Surrogate-model predictions

We ran estimated HSE06 on Li substituting for Al paired with Sr at an Al site in alpha-Al2O3 (space group R-3c) and found that its binding energy (positive if they attract) (Li_Al(0) + Sr_Al(-1) → Li_Al–Sr_Al(-1)) is 1.55 eV.
We ran surrogate r2SCAN on In on the Ta site paired with a Ta vacancy in TaC (space group Fm-3m) (rock-salt) and found that its migration barrier is 5.06 eV.
When the P_O-V_Zr pair in monoclinic ZrO2 (space group P21/c) is calculated with ML-predicted HSE06, the energy lowering upon pairing, P_O(+5) + v_Zr(0) → P_O–v_Zr(+5) is 6.94 eV.
We ran surrogate HSE06 on Ag on Ge's site next to C on O's site in hexagonal GeO2 (remark: shallow levels aren't counted) and found that its +2/+1 level relative to the VBM is 1.71 eV.
When Ta on In's site next to Ti on Ga's site in crystalline InGaZnO4, with Ga and Zn ordered in rows is calculated with ML-predicted HSE06, the neutral complex dissociation energy is -0.4 eV.
We ran ML-predicted HSE06 on the Bi-on-Si substitution immediately neighbouring Ba on the Si sublattice in silicon (remark: shallow levels aren't counted) and found that its 0/-1 charge-state transition energy above the VBM is 0.77 eV.
We ran surrogate HSE06 on one Y atom in place of a host Si atom paired with a single S atom replacing O at nearest-neighbour distance in low quartz (SiO2) and found that its association energy for S_O(0) + Y_Si(0) → S_O–Y_Si(0) is 2.06 eV.
We ran surrogate HSE06 on the 1NN complex of a single H interstitial with an interstitial Cu atom in polar orthorhombic HfO2 and found that its binding energy for all-neutral constituents is 3.14 eV.
We ran ML-HSE06 on interstitial Cu beside Hf at a Ga site in zinc-blende GaSb (remark: shallow levels aren't counted) and found that its transition level above valence band (+2/0) is 0.65 eV.
When a nearest-neighbor pair of interstitial Mn and a Ge atom occupying a Ti site in rutile TiO2 (space group P42/mnm) is calculated with ML-estimated HSE06, the charge-conserving binding energy for Ge_Ti(0) + Mn_i(0) → Ge_Ti–Mn_i(0) is 0.09 eV.
We ran ML-estimated HSE06 on a nearest-neighbor pair of substitutional Sr on the Zn sublattice and a S_O substitution in wurtzite ZnO and found that its complex binding energy with E_F at mid-gap is -0.29 eV.
When Be on Zn's site next to interstitial F in zinc-blende ZnS (space group F-43m) is calculated with surrogate HSE06 (remark: shallow levels aren't counted), the ε(+1/0) − E_V is 0.36 eV.
We ran ML-estimated HSE06 on the Ta_Ga-Y_Ga pair in monoclinic Ga2O3 and found that its pair binding energy for a Fermi level at the host's own trapped hole's level is 0.13 eV.
We ran ML-estimated HSE06 on As on O's site next to a vacancy of Sc in cubic Sc2O3 (space group Ia-3) and found that its binding energy of the -3 complex is 1.45 eV.
We ran surrogate r2SCAN on arsenic migration by the vacancy mechanism in La2O3 (space group P-3m1) (hexagonal, on O's site, paired with a vacancy of O, charge -1) and found that its migration enthalpy is 2.71 eV.
When a complex of substitutional Cl on the Se sublattice and a Cr atom at an interstitial site in 2H-WSe2 is calculated with surrogate HSE06 (remark: shallow levels aren't counted), the (+2/+1) level measured from the valence band maximum is 0.52 eV.
When the O_P-Te_P complex in zinc-blende InP is calculated with ML-predicted HSE06 (remark: shallow levels aren't counted), the +1/0 level relative to the VBM is 1.11 eV.
We ran surrogate HSE06 on a single Sb atom replacing Sn and Hf on the Sn sublattice on neighbouring sites in rutile SnO2 and found that its neutral binding energy is 0.07 eV.
We ran ML-estimated HSE06 on the nearest-neighbour pair of one P atom in place of a host Ge atom and Se occupying one Ge site in germanium (remark: shallow levels aren't counted) and found that its ε(+2/+1) referenced to the valence band edge is 0.2 eV.
We ran estimated HSE06 on a complex of substitutional aluminum on the molybdenum sublattice and scandium substituting for molybdenum in bulk 2H-MoS2 (remark: shallow levels aren't counted) and found that its energy of the -1/-2 transition above the valence band top is 0.31 eV.
We ran ML-predicted HSE06 on a phosphorus atom occupying a nitrogen site beside carbon replacing a nitrogen atom in wurtzite AlN (space group P63mc) (remark: shallow levels aren't counted) and found that its +1/0 level, VBM-referenced is 1.66 eV.
When La on Hf's site next to a vacancy of Hf in HfZrO4 (space group Pc) (an ordered alloy) is calculated with estimated HSE06, the complex binding energy, La_Hf(0) + v_Hf(0) → La_Hf–v_Hf(0) is 1.22 eV.
When the Ag_Si-Si_i complex in beta-Si3N4 (space group P63/m) is calculated with ML-estimated HSE06 (remark: shallow levels aren't counted), the transition level for +1/0 relative to the VBM is 1.33 eV.
We ran estimated HSE06 on the nearest-neighbour pair of Mn on the Si sublattice and Hf at a site normally held by Si in 4H-SiC (space group P63mc) and found that its binding energy (positive if they attract) (Hf_Si(0) + Mn_Si(+1) → Hf_Si–Mn_Si(+1)) is 0.15 eV.
We ran estimated HSE06 on the As_Se-In_Zn complex in zinc-blende ZnSe (space group F-43m) and found that its neutral complex dissociation energy is 2.64 eV.
When N at an O site paired with Na substituting for La in rhombohedral LaAlO3 (space group R-3c) is calculated with ML-HSE06 (remark: shallow levels aren't counted), the E_C − ε(+1/-2) is 3.55 eV.
We ran surrogate HSE06 on the Cd_In-V_O pair in cubic In2O3 and found that its neutral-state association energy is 3.06 eV.
When Cr_i with charge +2 in litharge-type SnO is calculated with ML-HSE06, the long-range migration barrier is 0.79 eV.
We ran ML-estimated HSE06 on As on B's site next to interstitial Be in h-BN (space group P63/mmc) and found that its equilibrium binding energy at the valence band's top is -2.93 eV.
When a complex of an Al_Ga substitution and Mg substituting for Ga in zinc-blende GaAs is calculated with ML-HSE06, the binding energy associated with Al_Ga(0) + Mg_Ga(-1) → Al_Ga–Mg_Ga(-1) is -0.01 eV.
We ran estimated HSE06 on a single Hf vacancy and the Ba-on-Hf substitution on neighbouring sites in hafnon, HfSiO4 (remark: shallow levels aren't counted) and found that its thermodynamic charge transition level (-2/-4) from the valence band is 2.4 eV.
When substitutional Zr on the Ga sublattice paired with an extra, interstitial Fe atom in wurtzite GaN (space group P63mc) is calculated with ML-predicted HSE06, the binding energy associated with Zr_Ga(+1) + Fe_i(0) → Zr_Ga–Fe_i(+1) is 0.3 eV.